However they are worded, all statements below give machine-learned estimates of the named method's results, not calculations or measurements. Some random noise has been added.

Result for Si (Fd-3m) containing Br substituting for Si and substitutional F as nearest neighbours, ML-HSE06 level, binding energy (energy released when two neutral defects form a neutral pair): about 3.4 eV.
Modelling the interface between TiAl(101) and LiCl(110) (rock salt structure) containing a sheet density of 1.0e15 N atoms per cm² (remark: this method failed a lab check: a work of adhesion's change between two substrates) with ML-r2SCAN+rVV10, one finds that the work of separation (relaxed, with the impurity staying on whichever surface gives the lower energy) is 0.83 J/m2.
[ML-r2SCAN] The energy of segregation (dopant at the optimal interface site minus dopant in the semiconductor) for Na at an interstitial site sitting between the Cr film and the Si(001) surface (remark: an idealized interface) is -2.03 eV.
Evaluating the interstitial trapping energy for the Mn_i defect held at a dopant-vacancy complex of composition Al4V in silicon (remark: all defects neutral) with ML-HSE06 gives 2.36 eV.
Our ML-r2SCAN estimate of the work of separation for Ag(001) in contact with rutile-type SnO2(101) across an interface containing 9.2 atoms of C per square nanometre (remark: not checked against measurements) is about 0.28 J/m².
Applied to substitutional Sn paired with interstitial Al at nearest-neighbour distance in silicon, ML-HSE06 gives the neutral-pair binding energy as 0.53 eV.
Property: neutral complex binding energy; system: a complex of Zn substituting for Sr and a single Cr atom replacing Ti at nearest-neighbour separation in tetragonal SrTiO3; ML-HSE06 value: 0.3 eV.
Checked the ML-r2SCAN impurity-modified work of separation for the Au(001)/W2B(101) (CuAl2 structure) interface with H impurities at 1.0e15 cm⁻² (remark: not checked against measurements) and got 1.31 J/m2.
Next is B on the Ge sublattice and Ru occupying one Si site in adjacent positions in the SiGe lattice (remark: all defects neutral), where ML-HSE06 puts the pair binding energy at 0.46 eV.
Method: ML-r2SCAN; property: best-site segregation energy; structure: the Mn_i defect at the interface between Mn5Ge3 (Mn5Si3 type) and SiGe(110) (remark: an idealized interface); value: -2.53 eV.
For Te on the Si sublattice at an interface site in the PtSi/SiGe(110) stack (remark: an idealized interface), the segregation energy (best interface site versus semiconductor bulk, negative values favour pile-up) at the ML-r2SCAN level of theory is -1.77 eV.
ML-r2SCAN puts the relaxed separation work for the Mg(0001)/Mo2C(111) (ζ-Fe2N structure) interface after the addition of H at a coverage of 0.75 ML (remark: not checked against measurements) at 2.04 J/m2.
Checked the ML-HSE06 binding energy (cost of moving the two defects far apart, all species neutral) for the first-neighbour pair formed by the Pd_i defect and substitutional Au on the La site in hexagonal La2O3 and got about 4.8 eV.
In this work, the interfacial segregation energy for the Sr5Ge3/Ge(110) heterointerface hosting the Be_Ge substitutional defect (remark: an idealized interface) at the ML-r2SCAN level is about -0.50 eV.
In the case of La on a host lattice site and Te on the Ge sublattice in adjacent positions in the germanium lattice, the pair binding strength (energy by which the neutral pair lies below its separate neutral constituents) from ML-HSE06 is 2.34 eV.
Q: What is the ML-r2SCAN segregation energy (negative when the best interface site is more stable than a site inside the semiconductor) for the Ta5Si3/Ge(001) heterointerface hosting the Si_Ge substitutional defect (remark: an idealized interface)? A: -0.4 eV.
